Estimates for ideal, clean interfaces

Q: What does estimated r2SCAN+rVV10 give for tetragonal CuGaS2 (101) with a hexagonal AlB2 (0001) overlayer (remark: this method failed a lab check: work of separation)?
A: The interfacial work of separation is 1.26 J m⁻².